Machine-learning estimates, not calculations

Within ML-HSE06, a complex of the Cu_Hf substitutional defect and the C_O substitutional defect at nearest-neighbour separation in monoclinic HfO2 is found to have a complex binding energy for total charge -4 of 0.04 eV.